These calculated values have been blurred a little, so none is exact

Within approximate HSE06, Ge replacing an Al atom paired with Li substituting for Al in wurtzite AlN is found to have a neutral binding energy of 4.91 eV.
Within approximate HSE06, a nearest-neighbor pair of a Sc_Si substitution and a B atom occupying a C site in 4H-SiC (space group P63mc) (remark: B_C–Sc_Si(+3) can rearrange into a lower defect; B_C–Sc_Si(+3) has rearranged away from the named sites; B_C–Sc_Si can rearrange into a lower defect) is found to have a binding energy (positive if they attract) (Fermi level at the valence band's top) of 2.04 eV.
The V_Hf-V_O pair in HfZrO4 (space group Pc) (an ordered alloy) was studied in approximate HSE06 (remark: v_Hf–v_O(-6) may not be converged; v_Hf can rearrange into a lower defect), where its stabilization energy of the pair in v_Hf(-4) + v_O(-2) → v_Hf–v_O(-6) equals -0.09 eV.
Within approximate HSE06, Zn on Ga's site next to Zn on Ga's site in beta-Ga2O3 (space group C2/m) is found to have a binding energy for Zn_Ga(0) + Zn_Ga(0) → Zn_Ga–Zn_Ga(0) of 0.4 eV.
An O interstitial beside Si substituting for Zr in monoclinic ZrO2 was studied in approximate HSE06, where its binding energy of the complex formed via Si_Zr(0) + O_i(+1) → Si_Zr–O_i(+1) equals 0.81 eV.
Within approximate HSE06, the first-neighbour pair formed by the O interstitial and the Ti-on-Hf substitution in ferroelectric orthorhombic HfO2 is found to have a binding energy for Ti_Hf(-1) + O_i(-2) → Ti_Hf–O_i(-3) of -0.08 eV.
The Ge_Ga substitutional defect paired with Mn substituting for Ga at nearest-neighbour distance in wurtzite GaN was studied in approximate HSE06, where its binding energy of the pair in charge state +2 equals -0.19 eV.
Within approximate HSE06, the C_O-Si_Al complex in α-Al2O3 (space group R-3c) is found to have a charge-conserving binding energy for C_O(0) + Si_Al(+1) → C_O–Si_Al(+1) of 0.53 eV.